# ML estimates for materials that may not exist (not first-principles results)

Calculations on Y10Si3Sb3 (P-62m) with ML-hybrid DFT (HSE06) yield a predicted E_gap of 0.0 eV. With ML-hybrid DFT (HSE06), we obtain for AgTeHgSiSe4 (I-4) a predicted E_gap of 0.5 eV. With ML-GW (G0W0@r²SCAN), we obtain for Zn2WO4 (C2/c) a predicted E_gap of 2.0 eV. With ML-hybrid DFT (HSE06), we obtain for Sc2CrI6 (C2/m) a predicted E_gap of 1.3 eV. With ML-G0W0 with spin-orbit coupling, we obtain for AgGaTeSe (I2_12_12_1) a predicted E_gap of 1.2 eV. Calculations on CdC4F6 (P-1) with ML-G0W0 with spin-orbit coupling yield a predicted E_gap of 6.9 eV. With ML-hybrid DFT (HSE06), we obtain for CdPtTeO6 (P-31c) a predicted E_gap of 3.2 eV. With ML-HSE06+D3, we obtain for vanadium difluoride (P-3m1) a predicted E_gap of 3.9 eV. Calculations on C16H21BrO (P2_1) with ML-hybrid DFT (HSE06) yield a predicted E_gap of 4.8 eV. Calculations on Y6CrO12 (R-3) with ML-hybrid DFT (HSE06) yield a predicted E_gap of 1.8 eV. Calculations on CuIBr (P-1) with ML-hybrid DFT (HSE06) yield a predicted E_gap of 1.3 eV. Calculations on RbNPtCl6 (P312) with ML-hybrid DFT (HSE06) yield a predicted E_gap of 3.0 eV. With ML-hybrid DFT (HSE06), we obtain for NaTl2PaS4 (Pnma) a predicted E_gap of 2.2 eV. With ML-hybrid DFT (HSE06), we obtain for BeMo2O4 (P6_3/mmc) a predicted E_gap of 2.6 eV. Calculations on CaZnAs2O6F2 (P2_1/c) with ML-hybrid DFT (HSE06) yield a predicted E_gap of 5.3 eV. With ML-hybrid DFT (HSE06), we obtain for KMg4As3 (R-3m) a predicted E_gap of 1.6 eV. Calculations on Mg2CdS3 (C2/m) with ML-hybrid DFT (HSE06) yield a predicted E_gap of 2.8 eV. With ML-GW (G0W0@r²SCAN), we obtain for Al4Fe2O9 (P63/mcm) a predicted E_gap of 3.4 eV. With ML-HSE06+D3, we obtain for Sn3Se2Te (C2/m) a predicted E_gap of 0.0 eV. With ML-G0W0 with spin-orbit coupling, we obtain for ScIrSeS2 (Pnma) a predicted E_gap of 1.6 eV. With ML-hybrid DFT (HSE06), we obtain for MnCrGa (C2/m) a predicted E_gap of 0.0 eV. Calculations on LiAg3HfTe4 (P-43m) with ML-DD-r²SCANH with spin-orbit coupling yield a predicted E_gap of 2.6 eV. With ML-hybrid DFT (HSE06), we obtain for Ta2WMo3N2 (P4mm) a predicted E_gap of 0.0 eV. Calculations on LiAgGa2Se4 (Pccn) with ML-hybrid DFT (HSE06) yield a predicted E_gap of 2.4 eV.